Estimated by a model fitted to DFT

ML-estimated HSE06 gives a nearest-neighbor pair of a nickel atom at an interstitial site and a Mn_i interstitial in monoclinic HfO2 (P21/c) (remark: shallow levels aren't counted) a thermodynamic 0/-1 level above the valence band of 4.32 eV.
ML-predicted HSE06 gives N on the O sublattice as a nearest neighbour of Zr at a site normally held by Al in θ-Al2O3 (remark: shallow levels aren't counted) a thermodynamic +1/0 level above the valence band of 1.53 eV.
surrogate HSE06 predicts that substitutional Ag on the Si site next to interstitial Co in c-Si (remark: shallow levels aren't counted) has a transition level above valence band (0/-1) of 0.8 eV.
ML-HSE06 predicts that a complex of the In_Ti substitutional defect and interstitial C at nearest-neighbour separation in anatase TiO2 (remark: shallow levels aren't counted) has a +1/0 charge-state transition energy above the VBM of 3.43 eV.